Estimates for ideal, clean interfaces

Formula & Functional & Ideal work of separation [J m⁻²] \\
\hline
rhombohedral CsICl2(01-12) with a t-ZrO2(101) overlayer & ML-estimated r²SCAN+rVV10 & 0.4 \\